Estimates for ideal, clean interfaces

| crystal | method | remark | work of interfacial separation [J/m^2] |
|---|---|---|---|
| cubic ZrN(100)/orthorhombic MgSiN2(100) interface | surrogate r2SCAN+rVV10 | this method failed a lab check: work of separation | 1.8 |
| cubic VN(100)/hexagonal MoSe2(0001) interface | surrogate r2SCAN+rVV10 | this method failed a lab check: work of separation | 0.6 |
| orthorhombic InGaN2(010) [wurtzite (10-10)]/monoclinic SrNb2O6(101) interface | surrogate r2SCAN+rVV10 | - | 1.6 |
| fcc Ni(100)/bcc Nb(100) interface | surrogate r2SCAN+rVV10 | - | 4.4 |
| TiSi2(001) (Cmcm)/tetragonal Li2CN2(100) interface | surrogate r2SCAN+rVV10 | this method failed a lab check: work of separation | 0.4 |
| monoclinic MoO2(100)/cubic GeTe(100) interface | surrogate r2SCAN+rVV10 | this method failed a lab check: work of separation | 0.6 |
| cubic V3Si(100)/triclinic HfZrO4(001) [baddeleyite (001)] interface | surrogate r2SCAN+rVV10 | this method failed a lab check: work of separation | 2.2 |
| rhombohedral Bi(01-12)/columbite MgNb2O6(010) interface | surrogate r2SCAN+rVV10 | this method failed a lab check: work of separation | 0.4 |
| monoclinic Ga4GeO8(001)/defect chalcopyrite ZnIn2Te4(100) interface | surrogate r2SCAN+rVV10 | - | 0.3 |
| hexagonal YCu5(11-21)/bcc Ta(110) interface | surrogate r2SCAN+rVV10 | - | 3.6 |
| bcc Ra(100)/rhombohedral Ti8C5(0001) interface | surrogate r2SCAN+rVV10 | - | 1.4 |
| fcc Pb(100)/tetragonal W2B(211) interface | surrogate r2SCAN+rVV10 | - | 2.1 |
| Fm-3m HoTe(100) on Fm-3m TmN(100) | surrogate r2SCAN+rVV10 | this method failed a lab check: work of separation | 1 |
| Im-3m Cs(100) on P63/mmc Ti2InN(0001) | surrogate r2SCAN+rVV10 | - | 0.7 |
| P63/mmc Nb4AlC3(0001) on F-43m InSb(110) | surrogate r2SCAN+rVV10 | this method failed a lab check: work of separation | 2.3 |
| cubic NiMnSb(111)/rhombohedral Bi2GeTe4(0001) interface | surrogate r2SCAN+rVV10 | this method failed a lab check: work of separation | 1.5 |